Machine-learning estimates, not calculations

We ran ML-predicted HSE06 on a complex of Mg replacing a Si atom and a Li atom at an interstitial site in 4H-SiC and found that its binding energy (positive if they attract) (Mg_Si(-2) + Li_i(+1) → Mg_Si–Li_i(-1)) is 1.63 eV. When interstitial Ga atoms, q = -1 in bixbyite Y2O3 is calculated with surrogate HSE06, the activation energy for migration is 1.01 eV. We ran ML-HSE06 on the Al_Zn-N_O pair in B4 ZnO (remark: shallow levels aren't counted) and found that its +1/0 level relative to the VBM is 0.57 eV. We ran ML-r2SCAN on vacancy-assisted Cl on Ge sites (with V_Ge) in charge state +1 in Ge (diamond-cubic) and found that its migration enthalpy is 1.72 eV. When a nearest-neighbor pair of Cl replacing an O atom and substitutional As on the Ge sublattice in rutile GeO2 (P42/mnm) is calculated with surrogate HSE06, the energy gain upon As_Ge(+1) + Cl_O(+1) → As_Ge–Cl_O(+2) is -0.52 eV. We ran ML-estimated HSE06 on a complex of Na at a Zn site and Re on the Ga site in crystalline InGaZnO4, with Ga and Zn ordered in rows (remark: shallow levels aren't counted) and found that its transition level above valence band (+2/+1) is 2.12 eV. When Y substituting for Si beside Sr substituting for Si in Si2N2O (Cmc21) is calculated with estimated HSE06 (remark: shallow levels aren't counted), the -1/-2 level relative to the VBM is 2.76 eV. We ran ML-estimated HSE06 on an In_C substitution paired with Zr on the C site in diamond (remark: shallow levels aren't counted) and found that its transition level above valence band (0/-1) is 3.98 eV. We ran estimated HSE06 on Ge at a Be site paired with W substituting for Be in wurtzite BeO (P63mc) and found that its binding energy (positive if they attract) (Fermi level at the conduction band's bottom) is -0.33 eV. We ran ML-r2SCAN on Be on the Zr site paired with a Zr vacancy with charge -6 in ZrO2 (monoclinic) and found that its activation energy for migration is 1.81 eV. When a C atom occupying an O site paired with a Sb_Ti substitution in rutile (TiO2) is calculated with estimated HSE06 (remark: shallow levels aren't counted), the thermodynamic +7/+5 level above the valence band is 1.88 eV. We ran ML-HSE06 on La substituting for Zr next to a N interstitial in HfZrO4 (Pc) (an ordered alloy) (remark: shallow levels aren't counted) and found that its +4/+2 ionization level above the VBM is 0.99 eV.